ML estimates for possibly hypothetical materials.

Compound, Symmetry, Case, Functional, Remark, Result
IrSbS, Pbca, P on S's site, ML-r2SCAN with HSE06 band edges, further charges may be stable, (0/-1) CTL above the VBM 0.21 eV
Rb3NaTiO4, "P2_1/c, no. 14", -, ML-r2SCAN+U and HSE06, -, electronic dielectric constant 2.70